# Neural-network predictions for real and hypothetical materials

Task: estimate the ML-r2SCAN+rVV10 result for HgLaSbS (space group R-3m, no. 166) (T/K = 300).
Answer: c-axis lattice thermal conductivity 0.7 W m⁻¹ K⁻¹